Neural-network predictions for known or invented materials:

formula & method & specific interfacial energy [J/m^2] \\
\hline
VRh on AlSb(001) & ML-r2SCAN meta-GGA & 0.1 \\
GaN(000$\bar{1}$) covered by Pt$_{3}$In & ML-r2SCAN meta-GGA & 0.8 \\
Ge(110) covered by VSb$_{2}$ & ML-r2SCAN meta-GGA & 0.8 \\
Ti2Pd on InGaAs2(110) & ML-r2SCAN meta-GGA & 0.2 \\
ZnO(000$\bar{1}$) covered by YAu & ML-r2SCAN meta-GGA & -4.2 \\
β-Ga$_{2}$O$_{3}$($\bar{2}$01) covered by NbC & ML-r2SCAN meta-GGA & -0.1 \\
VIr3 on ZnO(000-1) & ML-r2SCAN meta-GGA & 1.7 \\
BP(001) covered by Ta$_{2}$AlC & ML-r2SCAN meta-GGA & 1.1 \\
ZnSe(001) covered by VPd$_{2}$ & ML-r2SCAN meta-GGA & 0.8 \\
AlN(10$\bar{1}$0) covered by PtSi & ML-r2SCAN meta-GGA & 1.7 \\
GaN(0001) covered by ZrIr$_{3}$ & ML-r2SCAN meta-GGA & 1.5 \\
Sc3Si5 on c-BN(001) & ML-r2SCAN meta-GGA & 2.8 \\
Si(001) covered by CoAl & ML-r2SCAN meta-GGA & 1.0 \\
AlN(000$\bar{1}$) covered by CoGa$_{3}$ & ML-r2SCAN meta-GGA & 1.8 \\
GaN(000$\bar{1}$) covered by TaB$_{2}$ & ML-r2SCAN meta-GGA & 0.1 \\
ZrZn2 on BAs(001) & ML-r2SCAN meta-GGA & 0.5 \\